Approximate values from a learned model for real and hypothetical materials.

[ML-r2SCAN] Hf2Ta4LaF6 [#8]: K_0 = 104 GPa
[ML-r2SCAN+rVV10] BaCdGeS4 [#43]: modulus of rigidity (G) = 16.5 GPa
[ML-r2SCAN] glassy Si0.84La0.1B0.06OxNy (N/(N+O) = 0.05) (remark: a learned potential made the glass): zero-frequency dielectric constant = 5.54
[ML-r2SCAN+rVV10 with HSE06 band edges] P-6m2 MoP(10-10) on Cmcm Gd3NbO7(010) (remark: this method failed a lab check; 4f levels left out): Φ_Bn = 1.57 eV
[ML-r2SCAN] La2Sc5Ag7Pd [#123]: predicted VBM–CBM gap = 0.00 eV
[ML-r2SCAN] amorphous La64Hf24Ta12 oxide (remark: a learned potential made the glass): zero-frequency dielectric constant = 23.7
[ML-HSE06] Gd2MgO4 [#55], O(i) defect (remark: further charges may be stable): ε(+1/0) − E_v = 0.59 eV
[ML-HSE06] Li3Al2GaF12 [#2]: predicted VBM–CBM gap = 9.28 eV
[ML-r2SCAN+rVV10] amorphous La47Zr32B21 oxide (remark: a learned potential made the glass): energy of formation = -3.55 eV/atom
[ML-r2SCAN] MgPdSi(112) [#62]: work function = 4.24 eV
[an ML model of a dielectric-dependent hybrid + spin-orbit coupling] junction between LaGa0.75Sc0.25O3 and La0.5Bi0.5InO3 on NdScO3(001) (remark: this method failed a lab check): E_v(first layer) - E_v(second layer) = -0.79 eV
[ML-r2SCAN+rVV10 with HSE06 band edges] AgMg(110)/orthorhombic perovskite-structured calcium titanate (100): Φ_Bn = 0.10 eV
[ML-r2SCAN] YCu2Pd2 [#139], neutral Va(Cu) defect, Cu-rich: defect formation energy = 0.69 eV
[ML-r2SCAN] CaSb2(P2O7)3 [P21/c], Sb and Ca on each other's sites, charge: 0: swap energy ΔE_swap for two nearby atoms = 3.42 eV
[ML-r2SCAN+rVV10 with HSE06 band edges] CaZnS2 [#156], S(i) defect, in the growth that favours it most (remark: further charges may be stable): formation energy ΔE_f with the Fermi level at the center of the bandgap = 1.01 eV
[an ML model of a learned potential] amorphous Ge23Si5S72: density (d) = 2.16 g cm⁻³